ML estimates for known or invented materials.

Ca8ZrSn3IrPd (P1, No. 1) | ML-r2SCAN | bulk modulus 40.0 GPa
Sr5SnBr4 (I4/m) | ML-r2SCAN | bulk modulus 25.2 GPa
YIr3Ge2 (P6/mmm, No. 191) | ML-r2SCAN | bulk modulus 204 GPa
Hf2Zr3SiO12 (I-42d, No. 122) | ML-r2SCAN | bulk modulus 225 GPa
Bi26MnThAsSe18S2 (P1) | ML-r2SCAN+rVV10 | bulk modulus 33.3 GPa
Ti8Si3W10C2 (P4/mmm, No. 123) | ML-r2SCAN | bulk modulus 234 GPa
SrPtIn5 (P4/mmm) | ML-r2SCAN | bulk modulus 57 GPa
ScNbCo2 (Fmm2, No. 42) | ML-r2SCAN | bulk modulus 140 GPa
LiMgScTeO6 (P1, No. 1) | ML-r2SCAN | bulk modulus 124 GPa
Zr2Au3Al2 (Fm-3m) | ML-r2SCAN | bulk modulus 144 GPa
SbCuS2 (P3m1, No. 156) | ML-r2SCAN | bulk modulus 62 GPa
La3Ti2TaO9 (P-3m1, No. 164) | ML-r2SCAN+U | bulk modulus 180 GPa